Output of a DFT surrogate for possibly hypothetical materials (not simulated directly):

In4SbP3O16 [P2/c], Sb-on-In antisite | ML-DD-RSH-CAM (remark: further charges may be stable) | transition level above valence band (0/-1) 5.30 eV
monolayer WSi2N4 on TiC(100) | ML-r2SCAN+rVV10 | unrelaxed work of separation 0.40 J/m²
(1 1 0)-oriented Bi31RuO32Se16 surface [P4mm] | ML-r2SCAN | surface energy 0.49 J/m2
WTi3 [P4/mmm], (102) surface | ML-RPBE | adsorption energy of O by RPBE -2.91 eV